Machine-learning estimates for real and hypothetical materials (not calculations)

At the ML-HSE06 with spin–orbit coupling level, the Si1−xSnx (x = 0.09375)–Sn1−xGex (x = 0.5) heterointerface on a (001) Si0.9375Sn0.0625 substrate (remark: this method failed a lab check) shows a conduction-band offset (Sn0.5Ge0.5 minus Si0.90625Sn0.09375) of 0.18 eV.
At the ML-HSE06 with spin–orbit coupling level, the GaAs1−xSbx (x = 0.25)–Al0.6875Ga0.3125As0.25Sb0.75 heterointerface on a (110) In0.875Ga0.125P substrate (remark: this method failed a lab check) shows a conduction-band offset (Al0.6875Ga0.3125As0.25Sb0.75 minus GaAs0.75Sb0.25) of 0.44 eV.